Estimated by a model fitted to DFT

When Pa-3 CuS2(110) on Pm-3m ScPd3(100) is calculated with ML-predicted r²SCAN+rVV10, the work of separation is 3.14 J/m².
When Ni₂B (101) grown on AgAlS₂ (110) is calculated with ML-predicted r²SCAN+rVV10 (remark: this method failed a lab check: work of separation), the work of separation is 1.74 J/m².
We ran ML-predicted r²SCAN+rVV10 on LaPt₂ (100) grown on Ge (100) (remark: this method failed a lab check: work of separation) and found that its work of separation is 2.6 J/m².
We ran ML-predicted r²SCAN+rVV10 on P42/mnm CoGa3(111) on R-3m La2GeI2(0001) (remark: this method failed a lab check: work of separation) and found that its work of separation is 0.37 J/m².
When Zn (10-10) grown on Ca₂Si (001) is calculated with ML-predicted r²SCAN+rVV10 (remark: this method failed a lab check: work of separation), the work of separation is 1.42 J/m².
When P63/mmc AuSn(0001) on Pm-3m FeNi3(111) is calculated with ML-predicted r²SCAN+rVV10, the work of separation is 2.76 J/m².
We ran ML-predicted r²SCAN+rVV10 on Ge (110) grown on Se (10-10) and found that its work of separation is 0.68 J/m².
When FeNi₃ (111) grown on WSe₂ (0001) is calculated with ML-predicted r²SCAN+rVV10 (remark: this method failed a lab check: work of separation), the work of separation is 1.11 J/m².
We ran ML-predicted r²SCAN+rVV10 on TiAl₃ (001) grown on HoTl (111) and found that its work of separation is 2.31 J/m².
We ran ML-predicted r²SCAN+rVV10 on Pnma BaCl2(001) on Pnma SrCaSi(001) and found that its work of separation is 0.99 J/m².
When TbTe (100) grown on YSb (100) is calculated with ML-predicted r²SCAN+rVV10, the work of separation is 1.13 J/m².
We ran ML-predicted r²SCAN+rVV10 on PdSe₂ (001) grown on LiBr (100) and found that its work of separation is 0.22 J/m².
We ran ML-predicted r²SCAN+rVV10 on Al (111) grown on monoclinic BiVO₄ (11-1) (remark: this method failed a lab check: work of separation) and found that its work of separation is 1.18 J/m².
We ran ML-predicted r²SCAN+rVV10 on P63/mmc Tm(0001) on Pnma MoO3(100) (remark: this method failed a lab check: work of separation) and found that its work of separation is 5.02 J/m².
When Hf₂Te (001) grown on TiSi (110) is calculated with ML-predicted r²SCAN+rVV10, the work of separation is 1.47 J/m².
We ran ML-predicted r²SCAN+rVV10 on NiSb (10-11) grown on ZnCl₂ (100) (remark: this method failed a lab check: work of separation) and found that its work of separation is 1.11 J/m².
When TaSi₂ (10-11) grown on Ti (10-10) is calculated with ML-predicted r²SCAN+rVV10, the work of separation is 4.65 J/m².
We ran ML-predicted r²SCAN+rVV10 on ScRh₃ (111) grown on HfW₂ (111) and found that its work of separation is 5.49 J/m².
When ZrS (001) grown on IrO₂ (110) is calculated with ML-predicted r²SCAN+rVV10, the work of separation is 2.36 J/m².
We ran ML-predicted r²SCAN+rVV10 on MgO₂H₂ (0001) grown on SrO (100) and found that its work of separation is 0.92 J/m².
We ran ML-predicted r²SCAN+rVV10 on tetragonal HfO₂ (001) grown on BaH₂ (100) and found that its work of separation is 1.27 J/m².
When Fm-3m PtIn2(110) on Im-3m W(110) is calculated with ML-predicted r²SCAN+rVV10, the work of separation is 3.68 J/m².
When Pm (0001) grown on SrZn₂P₂ (0001) is calculated with ML-predicted r²SCAN+rVV10 (remark: this method failed a lab check: work of separation), the work of separation is 2.19 J/m².
When the Sr-terminated SrHfO₃ (010)/Ni (111) interface is calculated with ML-predicted r²SCAN+rVV10 (remark: this method failed a lab check: a work of adhesion's change between two substrates), the work of separation is 1.33 J/m².